Calculated results with some random noise added

{"formula": "ferroelectric orthorhombic hafnium oxide", "case": "Mg_Hf-Sc_Hf", "xc": "approximate hybrid DFT (HSE06)", "(1−/3−) CTL above the VBM [eV]": 1.95}